Ba4CaZnCo8Ag6 [Fddd] by ML-r2SCAN → rms Fermi velocity ⟨v_F²⟩^(1/2) 3.10 ×10⁵ m/s
CuMn4S8 [F-43m] by ML-r2SCAN → rms Fermi velocity ⟨v_F²⟩^(1/2) 2.94 ×10⁵ m/s
Fe2CoMg [Immm] by ML-r2SCAN → rms Fermi velocity ⟨v_F²⟩^(1/2) 5.48 ×10⁵ m/s
YGaAg2Hg4Se8 [I-4] by ML-r2SCAN+rVV10 → rms Fermi velocity ⟨v_F²⟩^(1/2) 3.54 ×10⁵ m/s
La6Ga8PtRh3 [P4/mmm] by ML-r2SCAN → rms Fermi velocity ⟨v_F²⟩^(1/2) 3.29 ×10⁵ m/s
Tb3CdSi5Sn2Os3 [P4/mmm] by ML-r2SCAN → rms Fermi velocity ⟨v_F²⟩^(1/2) 4.52 ×10⁵ m/s
Sc3Ni4Zn4 [Immm] by ML-r2SCAN → rms Fermi velocity ⟨v_F²⟩^(1/2) 4.09 ×10⁵ m/s
La6NiPtRh [R32] by ML-r2SCAN → rms Fermi velocity ⟨v_F²⟩^(1/2) 2.56 ×10⁵ m/s
Ti6AlP2 [P-62m] by ML-r2SCAN → rms Fermi velocity ⟨v_F²⟩^(1/2) 2.87 ×10⁵ m/s
Zr3CrS8 [Pc] by ML-r2SCAN+rVV10 → rms Fermi velocity ⟨v_F²⟩^(1/2) 1.48 ×10⁵ m/s
AgAl2 [Fm-3m] by ML-r2SCAN → rms Fermi velocity ⟨v_F²⟩^(1/2) 12.7 ×10⁵ m/s
Sm5Pt2In [I4/mcm] by ML-r2SCAN → rms Fermi velocity ⟨v_F²⟩^(1/2) 2.34 ×10⁵ m/s
Au2Pd3Al [Pmmm] by ML-r2SCAN → rms Fermi velocity ⟨v_F²⟩^(1/2) 8.1 ×10⁵ m/s
BaPtSn2Si [I4/mmm] by ML-r2SCAN → rms Fermi velocity ⟨v_F²⟩^(1/2) 6.77 ×10⁵ m/s
Nb6CoRhAu2 [I4mm] by ML-r2SCAN → rms Fermi velocity ⟨v_F²⟩^(1/2) 3.07 ×10⁵ m/s
Mn4RuAl5 [P4/mmm] by ML-r2SCAN → rms Fermi velocity ⟨v_F²⟩^(1/2) 4.07 ×10⁵ m/s
Ta5Rh6Au [Immm] by ML-r2SCAN → rms Fermi velocity ⟨v_F²⟩^(1/2) 3.06 ×10⁵ m/s
Ni5Ga6 [Immm] by ML-r2SCAN → rms Fermi velocity ⟨v_F²⟩^(1/2) 5.26 ×10⁵ m/s
ZrSc2 [Fd-3m] by ML-r2SCAN → rms Fermi velocity ⟨v_F²⟩^(1/2) 2.20 ×10⁵ m/s
Y2Ir12Si7 [P-3] by ML-r2SCAN → rms Fermi velocity ⟨v_F²⟩^(1/2) 3.04 ×10⁵ m/s
Zr3PbC2Bi [P2/m] by ML-r2SCAN → rms Fermi velocity ⟨v_F²⟩^(1/2) 6.30 ×10⁵ m/s
Ca5MgZn6 [C2/m] by ML-r2SCAN → rms Fermi velocity ⟨v_F²⟩^(1/2) 5.58 ×10⁵ m/s
Y9HfInCu2W8 [P21/m] by ML-r2SCAN → rms Fermi velocity ⟨v_F²⟩^(1/2) 2.52 ×10⁵ m/s
Ti3In2CoPd2Au8 [Pmn21] by ML-r2SCAN → rms Fermi velocity ⟨v_F²⟩^(1/2) 3.30 ×10⁵ m/s
Re4Nb3Rh [P31m] by ML-r2SCAN → rms Fermi velocity ⟨v_F²⟩^(1/2) 3.77 ×10⁵ m/s
TaFeSn [F-43m] by ML-r2SCAN → rms Fermi velocity ⟨v_F²⟩^(1/2) 3.79 ×10⁵ m/s
Y8RhPt2La [P2/m] by ML-r2SCAN → rms Fermi velocity ⟨v_F²⟩^(1/2) 2.16 ×10⁵ m/s
LaSrCrGe2 [I-4m2] by ML-r2SCAN → rms Fermi velocity ⟨v_F²⟩^(1/2) 2.83 ×10⁵ m/s
PdRhW [Cmcm] by ML-r2SCAN → rms Fermi velocity ⟨v_F²⟩^(1/2) 5.51 ×10⁵ m/s
PdRu8PtRh8 [Cm] by ML-r2SCAN → rms Fermi velocity ⟨v_F²⟩^(1/2) 3.94 ×10⁵ m/s
Hf6RhAl2 [P-62m] by ML-r2SCAN → rms Fermi velocity ⟨v_F²⟩^(1/2) 3.38 ×10⁵ m/s
ZnAg5Pd2O9 [P63/mmc] by ML-r2SCAN+rVV10 → rms Fermi velocity ⟨v_F²⟩^(1/2) 1.73 ×10⁵ m/s